A fitted model's guesses for known or invented materials

ML-DFT-r2SCAN run on Li2LaPuF8 (space group I-4, no. 82) finished: predicted band-gap energy = 1.0 eV